ML estimates for real and hypothetical materials

Formula; Symmetry; Case; Functional; Remark; Formation energy with the Fermi level at midgap [eV]
NaGeN; No. 186; nitrogen self-interstitial, at the allowed chemical potentials that minimize its formation energy; ML-r²SCAN with HSE06 band edges; further charges may be stable; 3.48